| Compound | Symmetry | Method | High-frequency dielectric constant |
|---|---|---|---|
| InZr2SiN5 | P2/c | ML-HSE06 hybrid DFT | 6.87 |
| Rb2Sb4S7 | P21/c | ML-r2SCAN meta-GGA | 6.69 |